compound & symmetry & method & remark & result \\
\hline
RbGeH3 & R3m & ML-r²SCAN+rVV10 & - & formation enthalpy with spin-orbit coupling -0.19 eV atom⁻¹ \\
Sm2ScInS6 & R3 & ML-r²SCAN + SOC & - & spin splitting ΔE$_{VB}$ 1.18 meV \\
MgMoF$_{6}$ & R$\bar{3}$ & ML-r²SCAN+U & - & spacing of the two lowest conduction bands in the spin channel of the CBM 2.63 eV \\
CrGa$_{16}$Ag$_{7}$O$_{32}$ & Cm & ML-r2SCAN & - & minimum unscreened ħω_p over polarizations 0.35 eV \\
YTi$_{2}$VGeO$_{10}$ & I$\bar{4}$m2 & ML-r²SCAN shifted to the HSE06 gap & - & direct optical absorption onset E$_{onset}$ at 10 μm⁻¹ 4.32 eV \\
ZnPr$_{2}$Ti$_{3}$O$_{10}$ & Cmcm & ML-r2SCAN & - & frequency ω of the strongest infrared-active mode 192 cm⁻¹ \\
CuPd(110) on Ti-ended Ti2SnC(0001) (211 MAX structure) & - & ML-r²SCAN+rVV10 & this method failed a lab check & adhesion work (no more than twice the surface energy of the metal) 3.93 J m-2 \\
CaLaZr4In2 & F-43m & ML-r2SCAN & - & energy of the lowest plasmon mode 13.0 eV \\